Surrogate-model predictions

| formula | functional | remark | separation work [J/m2] |
|---|---|---|---|
| YPd3 (110) (Pm-3m)/iridium (111) (Fm-3m) interface | ML-predicted r2SCAN+rVV10 | - | 3.67 |
| Pbcn Rh2S3(100) on F-43m AlSb(110) | ML-predicted r2SCAN+rVV10 | - | 1.12 |
| Ni3Sn4 (100) (C2/m)/cesium sulfide (100) (Pnma) interface | ML-predicted r2SCAN+rVV10 | this method failed a lab check: work of separation | 0.67 |
| P63/mmc AuSn(10-10) on R-3m RbHoSe2(10-11) | ML-predicted r2SCAN+rVV10 | this method failed a lab check: work of separation | 0.65 |